| compound | symmetry | case | theory | remark | result |
|---|---|---|---|---|---|
| AgInP2Se6 | P-31c | F on Se's site | ML-r2SCAN+rVV10 with HSE06 band edges | further charges may be stable | transition level above valence band (+1/0) 0.78 eV |
| CsNaAlNiF7 | No. 11 | absolute temperature 300 K | ML-r2SCAN+U | - | isotopically pure lattice thermal conductivity 1.56 W/(m K) |
| WNi4–Si (110) interface, with Sr segregation | - | - | ML-DFT-r2SCAN | - | interface energy -0.40 J/m² |
| amorphous zinc silicon strontium oxide (Si/(Zn+Si+Sr) = 0.3, Sr/(Zn+Si+Sr) = 0.27) | - | - | ML-r2SCAN with HSE06's shift | a learned potential made the glass; this method failed a lab check | predicted Tauc gap 3.93 eV |